Estimates for ideal, clean interfaces

Crystal & Method & Remark & Result \\
\hline
Im-3m Na(111) on Fm-3m BaF2(111) & surrogate r2SCAN+rVV10 & this method failed a lab check: work of separation & work of separation (WoS) 0.36 J/m² \\
tetragonal gold(I) iodide (001)/tetragonal barium peroxide (001) stack & surrogate r2SCAN+rVV10 & - & work of separation (WoS) 0.29 J/m² \\
tetragonal Na$_{2}$HgO$_{2}$ (001)/chalcopyrite zinc tin antimonide (100) stack & surrogate r2SCAN+rVV10 & - & work of separation (WoS) 0.19 J/m² \\
cubic TiIr$_{3}$ (110)/cubic magnesium aluminate (110) stack & surrogate r2SCAN+rVV10 & this method failed a lab check: work of separation & work of separation (WoS) 2.15 J/m² \\
Pm-3m SrHg(110) on R-3m Sr2NBr(10-14) & surrogate r2SCAN+rVV10 & this method failed a lab check: work of separation & work of separation (WoS) 0.64 J/m² \\
orthorhombic ditungsten carbide (111)/bcc molybdenum (110) stack & surrogate r2SCAN+rVV10 & - & work of separation (WoS) 5.07 J/m² \\
P63/mmc SrAgP(0001) on Fm-3m SrSe(100) & surrogate r2SCAN+rVV10 & - & work of separation (WoS) 0.53 J/m² \\
tetragonal niobium tetratelluride (100)/cubic iron rhodium (100) stack & surrogate r2SCAN+rVV10 & - & work of separation (WoS) 2.21 J/m² \\
loellingite iron diarsenide (001)/cubic ScNiSb (110) stack & surrogate r2SCAN+rVV10 & - & work of separation (WoS) 2.17 J/m² \\
nickel monoaluminide (110)/gallium oxide (010) (β-gallia structure) stack & surrogate r2SCAN+rVV10 & this method failed a lab check: a work of adhesion's change between two substrates & interfacial cleavage energy 2.78 J/m² \\
orthorhombic CaAg (001)/MAX-phase Ti$_{2}$GaN (0001) stack & surrogate r2SCAN+rVV10 & - & work of separation (WoS) 2.39 J/m² \\
half-Heusler yttrium platinum antimonide (110)/tetragonal boron arsenate (100) stack & surrogate r2SCAN+rVV10 & - & work of separation (WoS) 1.92 J/m² \\
orthorhombic SrNbO$_{3}$ (010)/cubic iridium triphosphide (100) stack & surrogate r2SCAN+rVV10 & this method failed a lab check: work of separation & work of separation (WoS) 1.93 J/m² \\
P213 RhSi(110) on P63/mcm Sc5Ge3(10-10) & surrogate r2SCAN+rVV10 & - & work of separation (WoS) 3.3 J/m² \\
Fm-3m InTe(111) on Fm-3m GdSb(100) & surrogate r2SCAN+rVV10 & - & work of separation (WoS) 0.86 J/m² \\
tantalum (110)/yttrium orthosilicate ($\bar{1}$11) (X2 oxyorthosilicate type) stack & surrogate r2SCAN+rVV10 & this method failed a lab check: a work of adhesion's change between two substrates & interfacial cleavage energy 1.58 J/m² \\
Cmcm NiB(010) on R-3m Ca2PI(10-14) & surrogate r2SCAN+rVV10 & this method failed a lab check: work of separation & work of separation (WoS) 1 J/m² \\
orthorhombic zirconium digermanide (001)/rhombohedral indium fluoride (10$\bar{1}$4) stack & surrogate r2SCAN+rVV10 & this method failed a lab check: work of separation & work of separation (WoS) 1.47 J/m² \\
iridium (001)/N-terminated Ti$_{3}$AlN (001) (antiperovskite type) stack & surrogate r2SCAN+rVV10 & this method has passed no lab check, and failed one on pairs that react & interfacial cleavage energy 5.05 J/m² \\
CuZn (110)/titanium dioxide (101) (anatase structure) stack & surrogate r2SCAN+rVV10 & this method failed a lab check: a work of adhesion's change between two substrates & interfacial cleavage energy 0.76 J/m² \\
C49 zirconium disilicide (001)/tetragonal Ba$_{2}$Nb$_{5}$O$_{9}$ (001) stack & surrogate r2SCAN+rVV10 & - & work of separation (WoS) 1.29 J/m² \\
R-3m Pt3Te4(0001) on I4/mmm In(101) & surrogate r2SCAN+rVV10 & - & work of separation (WoS) 0.68 J/m² \\
orthorhombic platinum digermanide (010)/tetragonal Mn$_{2}$Au (110) stack & surrogate r2SCAN+rVV10 & - & work of separation (WoS) 2.21 J/m² \\
α-Al (110)/tetragonal tantalum dioxide (100) stack & surrogate r2SCAN+rVV10 & - & work of separation (WoS) 1.52 J/m² \\
Ca(001) on BaWO4(101) (scheelite structure) & surrogate r2SCAN+rVV10 & this method failed a lab check: a work of adhesion's change between two substrates & interfacial cleavage energy 0.8 J/m² \\
cubic ytterbium (111)/antiperovskite Ti$_{3}$InN (111) stack & surrogate r2SCAN+rVV10 & - & work of separation (WoS) 2.08 J/m² \\
cubic Laves phase ScNi$_{2}$ (100)/PuBr3-type dysprosium chloride (021) stack & surrogate r2SCAN+rVV10 & this method failed a lab check: work of separation & work of separation (WoS) 1.21 J/m² \\
tetragonal TiAlN$_{2}$ (110) [rock salt (100)]/cubic indium phosphide (100) stack & surrogate r2SCAN+rVV10 & this method failed a lab check: work of separation & work of separation (WoS) 1.21 J/m² \\
tetragonal magnesium fluoride (100)/cubic potassium chloride (100) stack & surrogate r2SCAN+rVV10 & - & work of separation (WoS) 0.38 J/m² \\
C15 NdMg$_{2}$ (111)/hexagonal Ta$_{5}$N$_{6}$ (0001) stack & surrogate r2SCAN+rVV10 & - & work of separation (WoS) 2.81 J/m² \\
rhombohedral nickel subsulfide (01$\bar{1}$2)/rhombohedral Pd$_{20}$Te$_{7}$ (01$\bar{1}$2) stack & surrogate r2SCAN+rVV10 & - & work of separation (WoS) 2.1 J/m² \\
cementite-type Cr$_{3}$C (010)/orthorhombic RbO (011) stack & surrogate r2SCAN+rVV10 & this method failed a lab check: work of separation & work of separation (WoS) 0.64 J/m² \\